Estimates for ideal, clean interfaces

SrNbO3 (100)/TiH2 (101) stack; ML-estimated r2SCAN+rVV10; work of separation: 1.59 J/m^2
Pm-3n Nb3Ge(100) on C2/m CoGe(001); ML-estimated r2SCAN+rVV10; work of separation: 4.53 J/m^2
LaH2 (110)/Pt (110) stack; ML-estimated r2SCAN+rVV10; work of separation: 4.01 J/m^2
ZrS2 (0001)/Rb2CaH4 (001) stack; ML-estimated r2SCAN+rVV10; work of separation: 0.21 J/m^2
AlB2-type YSi2 (10-10)/Ni (100) stack; ML-estimated r2SCAN+rVV10; work of separation: 4.07 J/m^2
MoP (10-10)/SrMg2N2 (0001) stack; ML-estimated r2SCAN+rVV10 (remark: this method failed a lab check: work of separation); work of separation: 1.69 J/m^2
Pt (100)/AlInP2 (001) [zincblende (100)] stack; ML-estimated r2SCAN+rVV10 (remark: this method failed a lab check: work of separation); work of separation: 2.81 J/m^2
Sb2Te (0001)/KErTe2 (0001) stack; ML-estimated r2SCAN+rVV10 (remark: this method failed a lab check: work of separation); work of separation: 0.26 J/m^2
P4132 Mo3Al2C(110) on I-42d CuInS2(110); ML-estimated r2SCAN+rVV10 (remark: this method failed a lab check: work of separation); work of separation: 2.13 J/m^2
TaO2 (101)/Ti3Ge (101) stack; ML-estimated r2SCAN+rVV10; work of separation: 3.08 J/m^2
Ni3Si (100)/MgGeN2 (100) stack; ML-estimated r2SCAN+rVV10 (remark: this method failed a lab check: work of separation); work of separation: 2.71 J/m^2
TaS2 (0001)/YGe (111) stack; ML-estimated r2SCAN+rVV10; work of separation: 1.52 J/m^2
Lu (0001)/AgAlTe2 (110) stack; ML-estimated r2SCAN+rVV10 (remark: this method failed a lab check: work of separation); work of separation: 1.96 J/m^2
HfH2 (101)/Ti2AlC (0001) stack; ML-estimated r2SCAN+rVV10; work of separation: 3.34 J/m^2
Fm-3m Al(111) on Pm-3n V3Sn(100); ML-estimated r2SCAN+rVV10; work of separation: 3.23 J/m^2
P-3m1 SnS2(0001) on Pm-3m RbHgF3(110); ML-estimated r2SCAN+rVV10; work of separation: 0.21 J/m^2
Fm-3m Rh2P(111) on P42/mnm IrO2(101); ML-estimated r2SCAN+rVV10; work of separation: 2.18 J/m^2
V-terminated SrVO3 (001)–Fe (110) interface; ML-estimated r2SCAN+rVV10 (remark: this method has passed no lab check, and failed one on pairs that react); work of separation: 2.37 J/m^2
Fm-3m Cu(111) on Fm-3m SrO(100); ML-estimated r2SCAN+rVV10 (remark: this method failed a lab check: work of separation); work of separation: 0.8 J/m^2
Fm-3m Au(111) on P4/mmm PdHg(101); ML-estimated r2SCAN+rVV10; work of separation: 2.3 J/m^2
Pnma CaZrO3(100) on R-3m Ba3V2O8(01-12); ML-estimated r2SCAN+rVV10; work of separation: 1.16 J/m^2
Pm-3m MgAu(110) on Fm-3m LaH2(110); ML-estimated r2SCAN+rVV10; work of separation: 1.27 J/m^2
AlInP2 (112) [zincblende (110)]/cubic La2O3 (110) stack; ML-estimated r2SCAN+rVV10; work of separation: 1.72 J/m^2
tetragonal zirconia-type HfO2 (001)–Hf (0001) interface; ML-estimated r2SCAN+rVV10 (remark: this method failed a lab check: a work of adhesion's change between two substrates); work of separation: 2.42 J/m^2